alpha-Cr, dilute solid solution of rhodium by ML-r²SCAN → solution energy referenced to the solute's elemental chemical potential 0.2 eV
Rh<sub>15</sub>Pd<sub>6</sub>Fe<sub>7</sub>Al<sub>13</sub>La<sub>6</sub>(100) surface (space group P4/mbm) by ML-r²SCAN → r²SCAN adsorption energy of OH -1.8 eV
PdAuV<sub>2</sub>S<sub>4</sub> (palladium gold vanadium sulfide) (space group P-3m1), (0001) facet by ML-r²SCAN+D4 → surface energy γ 0.9 J/m²
non-crystalline Si-La-Sc-Ta-O-N (cation ratio Si:La:Sc:Ta = 47:43:6:4, N/(N+O) = 0.3) by an ML model of a learned potential → specific mass 4.9 g/cm3